# Neural-network predictions for real and hypothetical materials (not simulated directly)

H at an interstitial site in LaNbO₄ in Pnc2 was studied in ML-DD-RSH-CAM (remark: further charges may be stable), where its (+/0) CTL below the CBM equals 1.25 eV. Within ML-DFT (r2SCAN), Y2Pd3GaSi4 in P-4m2 is found to have an imaginary part of the interband dielectric function at 0.5 eV of 47. Within ML-r2SCAN+rVV10 shifted to the HSE06 gap, K₂NaHg₂H₅C₄O₁₄ in P2₁/c is found to have a refractive index n (λ → ∞) of 1.67. Within ML-DFT (r2SCAN), Sr₂Ga₇Ni₅Ag₂Pd₂ in Cmmm is found to have a plasma frequency along the direction where it is lowest of 3.27 eV. WFe₇Ag₁₂Si₁₀ in R3 was studied in ML-DFT (r2SCAN), where its magnitude of the spin polarisation of the Fermi-level density of states equals 0.7 %. Within ML-r2SCAN+U, MgAl4VO8 in R3m is found to have a predicted derivative of the smallest direct gap with respect to ln V of -4.96 eV. Sr₃Cu₂Au in P3̄m1 was studied in ML-DFT (r2SCAN), where its optical reflectivity R at 633 nm equals 39.0 %. Sr₃ZnAl₄ in Pmmn was studied in ML-DFT (r2SCAN), where its electronic density of states at the Fermi level N(EF) equals 0.283 per eV per atom.